Estimated by a model fitted to DFT

monoclinic HfO2 [No. 14], Nb replacing Hf neighboring a vanadium interstitial defect | ML-estimated DFT-HSE06 | E_b (Nb_Hf (q = 0) + vanadium_i (q = 0) -> (Nb_Hf-vanadium_i) (q = 0), > 0 is attractive): 0.64 eV
hexagonal GaN, C substituting for Ga paired with Mo substituting for Ga | surrogate HSE06 (remark: shallow levels aren't counted) | (+2/+1) level measured from the valence band maximum: 2.22 eV
crystalline InGaZnO4, with Ga and Zn ordered in rows, Fe on interstitial sites carrying total charge +1 | estimated r2SCAN | rate-limiting migration barrier: 0.43 eV
alpha-Al2O3 [R-3c], Ge replacing an Al atom next to interstitial Cr | ML-estimated HSE06 (remark: shallow levels aren't counted) | thermodynamic +3/+2 level above the valence band: 2.94 eV
zinc-blende GaP, S on interstitial sites in charge state -2 | ML-HSE06 | diffusion barrier: 1.12 eV
zinc-blende ZnS, Cl on S's site next to Si on Zn's site | surrogate HSE06 | binding energy of the complex formed via Cl_S(+1) + Si_Zn(0) → Cl_S–Si_Zn(+1): 0.66 eV
diamond cubic Si, Cl-on-Si substitution with interstitial Cu as its nearest neighbour | ML-HSE06 | energy released by the reaction Cl_Si(+1) + Cu_i(+1) → Cl_Si–Cu_i(+2): 0.6 eV
β-Si3N4, Sb on interstitial sites with charge 0 | ML-estimated r2SCAN | diffusion barrier: 0.18 eV
monoclinic ZrO2, vanadium hopping between interstitial positions, q=+3 | ML-estimated r2SCAN meta-GGA | migration barrier: 2.35 eV
4H-SiC [P63mc], single C atom replacing Si adjacent to the Sn-on-C substitution | ML-estimated HSE06 | binding energy (positive if they attract) (C_Si(0) + Sn_C(+2) → C_Si–Sn_C(+2)): 2.3 eV
ZrN [Fm-3m], magnesium migration by the vacancy mechanism, rock-salt, on Zr's site, paired with a vacancy of Zr | surrogate r2SCAN | migration barrier: 3.67 eV
zircon-type HfSiO4, Sn replacing a Si atom beside Ge at a Si site | ML-predicted HSE06 | binding energy (positive if they attract) (Fermi level at the valence band's top): -0.13 eV
zinc-blende GaAs, nearest-neighbor pair of an O interstitial and Re on the Ga site | surrogate HSE06 | reaction energy gain for Re_Ga(+1) + O_i(0) → Re_Ga–O_i(+1): 0.26 eV
rhombohedral LaAlO3 [R-3c], F at a site normally held by O adjacent to a single Li interstitial | ML-HSE06 | fixed-charge binding energy for F_O(+1) + Li_i(+1) → F_O–Li_i(+2): -0.07 eV
α-quartz SiO2, nearest-neighbour configuration of an interstitial Be atom and N at a site normally held by O | estimated HSE06 (remark: shallow levels aren't counted) | +1/-1 thermodynamic level (from VBM): 6.66 eV
hexagonal GeO2, Ba on Ge's site next to Fe on Ge's site | surrogate HSE06 | binding energy of the complex formed via Ba_Ge(+1) + Fe_Ge(+1) → Ba_Ge–Fe_Ge(+2): 1.07 eV
h-BN [P63/mmc], Ag_B-Sr_B pair | estimated HSE06 | binding energy (positive if they attract) (Ag_B(0) + Sr_B(+1) → Ag_B–Sr_B(+1)): 2.4 eV
rutile SnO2 [P42/mnm], one Br atom in place of a host O atom and a single Al atom replacing Sn on neighbouring sites | ML-estimated HSE06 | binding energy at E_F = the valence band's top: 1.75 eV
β-Ga2O3, Re replacing a Ga atom beside a Mo_Ga substitution | surrogate HSE06 (remark: shallow levels aren't counted) | ε(+2/+1) referenced to the valence band edge: 2.67 eV
hexagonal La2O3, one Cu atom in an interstitial position adjacent to a single F interstitial | ML-HSE06 (remark: shallow levels aren't counted) | ε(+2/+1) − E_V: 0.91 eV
diamond, As_C with a neighbouring V_C in charge state -1 | ML-r2SCAN | migration barrier: 8.48 eV
HfZrO4 [Pc], P occupying one Hf site directly beside the Ca-on-Zr substitution, an ordered alloy | surrogate HSE06 (remark: shallow levels aren't counted) | transition level above valence band (+1/-1): 1.21 eV